Machine-learning estimates, not calculations

When Sb(0001) on SrF2(110) (fluorite structure) is calculated with estimated r2SCAN+rVV10 (remark: this method failed a lab check: a work of adhesion's change between two substrates), the reversible work per unit area to separate the interface into two free surfaces is 0.2 J/m².
We ran estimated r2SCAN+rVV10 on the CsICl2 (11-20)/Ge2As2Te5 (0001) interface and found that its work per unit area to separate the interface into two free surfaces is 0.2 J/m².
When the Y2C (0001)/ZnV2O6 (001) interface is calculated with estimated r2SCAN+rVV10 (remark: this method failed a lab check: work of separation), the work per unit area to separate the interface into two free surfaces is 3.1 J/m².
We ran estimated r2SCAN+rVV10 on Fm-3m SrF2(111) on C2/m Ga2O3(100) and found that its work per unit area to separate the interface into two free surfaces is 0.5 J/m².
When the Cu2GeTe3 (010)/HfS3 (001) interface is calculated with estimated r2SCAN+rVV10 (remark: this method failed a lab check: work of separation), the work per unit area to separate the interface into two free surfaces is 0.2 J/m².
When the Ca4As2O (001)/ZnV2O6 (001) interface is calculated with estimated r2SCAN+rVV10, the work per unit area to separate the interface into two free surfaces is 1.4 J/m².
When the Ru5Si3 (010)/Ge (100) interface is calculated with estimated r2SCAN+rVV10 (remark: this method failed a lab check: work of separation), the work per unit area to separate the interface into two free surfaces is 3.4 J/m².
We ran estimated r2SCAN+rVV10 on the AlInP2 (001) [zincblende (100)]/NaLuS2 (10-14) interface and found that its work per unit area to separate the interface into two free surfaces is 0.9 J/m².
We ran estimated r2SCAN+rVV10 on the Nb3B2 (100)/NiSb (10-11) interface and found that its work per unit area to separate the interface into two free surfaces is 4.5 J/m².
We ran estimated r2SCAN+rVV10 on the MgPd (110)/cubic La2O3 (110) interface (remark: this method failed a lab check: work of separation) and found that its work per unit area to separate the interface into two free surfaces is 1.1 J/m².
We ran estimated r2SCAN+rVV10 on P6/mmm TaB2(0001) on P21/m Bi2In4S9(001) (remark: this method failed a lab check: work of separation) and found that its work per unit area to separate the interface into two free surfaces is 2.9 J/m².
When the PaN (100)/YPt3 (110) interface is calculated with estimated r2SCAN+rVV10, the work per unit area to separate the interface into two free surfaces is 4.5 J/m².
We ran estimated r2SCAN+rVV10 on I4/mmm WSi2(110) on P4/mmm CuAu(110) and found that its work per unit area to separate the interface into two free surfaces is 3.1 J/m².
When Pm-3m CsAu(110) on I41/amd ScPO4(100) is calculated with estimated r2SCAN+rVV10, the work per unit area to separate the interface into two free surfaces is 0.6 J/m².
When the GaAsO4 (0001)/MgAl2C2 (0001) interface is calculated with estimated r2SCAN+rVV10, the work per unit area to separate the interface into two free surfaces is 1.7 J/m².
We ran estimated r2SCAN+rVV10 on the interface between Pb (001) and Li3PO4 (110) (remark: this method failed a lab check: a work of adhesion's change between two substrates) and found that its reversible work per unit area to separate the interface into two free surfaces is 0.3 J/m².